Calculated results with some random noise added

Task: estimate the approximate HSE result for the O_S–Va_Mo center in 2H-MoS2 (P63/mmc, #194).
Answer: trap level E_t − E_v (-/0) 0.09 eV

Q: What does approximate HSE give for the F_O–Va_Hf center in monoclinic HfO2 (P21/c, #14) (remark: the host may rearrange around F_O–v_Hf(+2); a lower state of F_O–v_Hf(+2) may be missing; the host may rearrange around F_O–v_Hf(+1))?
A: The trap level E_t − E_v (+/2+) is 1.19 eV.

Q: What does approximate HSE give for the S_O–Va_O center in α-quartz SiO2 (P3221, #154)?
A: The trap level E_t − E_v (-/0) is 7.38 eV.

Task: estimate the approximate HSE result for a vacancy of O next to interstitial H in wurtzite BeO (P63mc) (remark: the atom fills the vacancy).
Answer: trap level E_t − E_v (-/+) 7.29 eV